Machine-learning estimates, not calculations

ML-HSE06 run on monoclinic hafnium oxide (space group P21/c), (Li_Hf + Sr_Hf) complex (remark: shallow levels aren't counted) finished: transition level ε(0/-) measured from the VBM = 0.99 eV
surrogate HSE06 run on α-Al2O3 (space group R-3c), Fe on Al's site next to interstitial K (remark: shallow levels aren't counted) finished: transition level ε(2+/+) measured from the VBM = 0.73 eV